Estimates for ideal, clean interfaces

Within ML-predicted r²SCAN+rVV10, P-62m CaAgP(10-10) on F-43m GaAs(111)A is found to have a work of separation W_sep of 1.6 J/m2.
Within ML-predicted r²SCAN+rVV10, the C2/m Al2O3(100)/P4/nmm LaCuOS(001) interface is found to have a work of separation W_sep of 0.8 J/m2.
Within ML-predicted r²SCAN+rVV10, Pm-3m HoTl(111) on P63/mmc C(0001) is found to have a work of separation W_sep of 0.7 J/m2.
the Fm-3m Ag(111)/P2_13 PtAl(111) interface was studied in ML-predicted r²SCAN+rVV10, where its work of separation W_sep equals 2.4 J/m2.
Within ML-predicted r²SCAN+rVV10, the Fm-3m HgF2(111)/R-3c PrAlO3(0001) interface is found to have a work of separation W_sep of 2 J/m2.
the Pm-3m Ca3SnO(100)/Pm-3m Ca3BiN(100) interface was studied in ML-predicted r²SCAN+rVV10, where its work of separation W_sep equals 2.4 J/m2.
the P6_3/mmc Ti2GaN(0001)/P6/mmm YGa2(10-11) interface was studied in ML-predicted r²SCAN+rVV10, where its work of separation W_sep equals 3.4 J/m2.
Within ML-predicted r²SCAN+rVV10, the Pmmn CuTe(001)/Cmcm ZrSi2(021) interface is found to have a work of separation W_sep of 0.4 J/m2.